{"compound": "ZrSc2Au2Zn2", "space_group": "R-3m", "method": "ML-r2SCAN meta-GGA", "modulus of rigidity [GPa]": 40.9}